Machine-learning estimates, not calculations

orthorhombic BaZnF4(110) with a cubic TaN(100) overlayer | estimated r²SCAN+rVV10 (remark: this method failed a lab check: work of separation) | work of separation: 1.21 J/m²